Estimates for ideal, clean interfaces

According to ML-estimated r2SCAN+rVV10, TaS₃(10-2) (P2₁/m) on MnTe(10-10) (P6₃/mmc) (remark: this method failed a lab check: work of separation) has a work of separation of 0.3 J/m².

At the ML-estimated r2SCAN+rVV10 level, Zr₃AlN(001) (Cmcm) on LaSn₃(111) (Pm-3m) shows a work of separation of 2.5 J/m².

At the ML-estimated r2SCAN+rVV10 level, PtAl(111) (P2₁3) on PtTe(0001) (R-3m) shows a work of separation of 1.8 J/m².

According to ML-estimated r2SCAN+rVV10, TmTl(111) (Pm-3m) on Cu₃Al(100) (Pmmn) has a work of separation of 2.3 J/m².